Machine-learning estimates, not calculations

scandium monosilicide (010) grown on Ti2GaN(10-10) by ML-r2SCAN+rVV10 -> work of separation 1.34 J m⁻²
NiSi3P4(100) grown on ferroelectric orthorhombic zirconia(100) by ML-r2SCAN+rVV10 -> work of separation 1.02 J m⁻²
beryllium(0001) grown on RbYS2(0001) by ML-r2SCAN+rVV10 (remark: this method failed a lab check: work of separation) -> work of separation 0.38 J m⁻²
Pd5B2(100) grown on TlAgTe(100) by ML-r2SCAN+rVV10 (remark: this method failed a lab check: work of separation) -> work of separation 1.68 J m⁻²
copper tungsten sulfide (001) grown on calcium oxide (100) by ML-r2SCAN+rVV10 -> work of separation 0.33 J m⁻²
Re(0001) on RuO2(100) (rutile structure) by ML-r2SCAN+rVV10 (remark: this method has passed no lab check, and failed one on pairs that react) -> work of separation 3.71 J m⁻²
AlB2-type yttrium disilicide (10-10) grown on yttrium scandate (001) by ML-r2SCAN+rVV10 (remark: this method failed a lab check: work of separation) -> work of separation 1.38 J m⁻²
P4/mmm BaNb7O9(001) on I4/m Hf5Te4(110) by ML-r2SCAN+rVV10 -> work of separation 0.92 J m⁻²
cobalt distannide (101) grown on gold(111) by ML-r2SCAN+rVV10 -> work of separation 1.78 J m⁻²
silver hexafluorotantalate (001) grown on Bi12GeO20(100) by ML-r2SCAN+rVV10 -> work of separation 0.72 J m⁻²
Al(111) on C-ended Ti3AlC(001) (antiperovskite structure) by ML-r2SCAN+rVV10 (remark: this method has passed no lab check, and failed one on pairs that react) -> work of separation 2.69 J m⁻²
zinc gallate (100) grown on copper aluminum ditelluride (001) by ML-r2SCAN+rVV10 -> work of separation 2.32 J m⁻²
Cmcm CaSO4(001) on P21/c NdPO4(001) by ML-r2SCAN+rVV10 -> work of separation 0.82 J m⁻²
silver(110) grown on zirconium(0001) by ML-r2SCAN+rVV10 -> work of separation 2.92 J m⁻²
HoHg(110) grown on nickel(111) by ML-r2SCAN+rVV10 -> work of separation 3.13 J m⁻²
zinc thiogallate (100) grown on calcium pyrotantalate (100) by ML-r2SCAN+rVV10 -> work of separation 1.05 J m⁻²